None of the values below was calculated or measured; each is a machine-learned estimate of what the named method would yield. Some random noise has been added.

The ML-predicted HSE06 number for the binding energy (neutral pair relative to its separate neutral parts, positive if bound) of one Ag atom in an interstitial position directly beside the Al interstitial in Ge is about 1.2 eV.
The pair binding energy (neutral charge states, negative if unbound) obtained with ML-predicted HSE06 for Mn substituting for Ge and one H atom in an interstitial position side by side in SiGe, ordered as zinc blende (the real alloy is random) is about 2.6 eV.
Within ML-predicted HSE06, the complex binding energy (sum of the two neutral formation energies minus that of the neutral pair) for Zr at a site normally held by Ge paired with an interstitial Au atom at nearest-neighbour distance in germanium comes to 2.6 eV.
The interstitial trapping energy (energy before capture minus energy after, neutral charge states throughout) that ML-predicted HSE06 assigns to one Ta atom in an interstitial position added to a vacancy whose nearest neighbours include one B in Si is 3.56 eV.
Property: defect-defect binding energy; system: Si containing substitutional As on the Si site and one vanadium atom in an interstitial position as nearest neighbours (remark: all defects neutral); ML-predicted HSE06 value: 0.50 eV.
For a defect pair in SiGe (F-43m) with substitutional Y on the Ge site next to substitutional Na on the Ge site (remark: all defects neutral), the ML-predicted HSE06 defect-pair binding energy is 3.40 eV.
System: the complex formed when the Ti interstitial joins the Bi3V cluster in Ge; functional: ML-predicted HSE06; incremental binding energy (separate cluster and interstitial minus the combined complex, all neutral): about 1.5 eV.
In the ML-predicted HSE06 description of an extra Pt atom between lattice sites added to the C4V complex in Ge (Fd-3m), the interstitial binding energy (relative to the existing neutral cluster and a distant neutral interstitial, positive if bound) is about 2.12 eV.
According to ML-predicted HSE06, the pair binding strength (energy by which the neutral pair lies below its separate neutral constituents) for the Ni-on-Ge substitution and one Au atom in place of a host Si atom in adjacent positions in the SiGe, ordered as zinc blende (the real alloy is random) lattice equals about 0.6 eV.
Question: For a vacant site bordered by three Ga in substitutional positions in Si (Fd-3m) after capturing vanadium at an interstitial site (remark: all defects neutral), what is the stepwise interstitial binding energy in ML-predicted HSE06? Answer: about 2.1 eV.
